the MoC(10-11)/NbP(001) interface was studied in ML-r2SCAN+rVV10 (remark: this method failed a lab check), where its work of separation equals 4.69 J m⁻².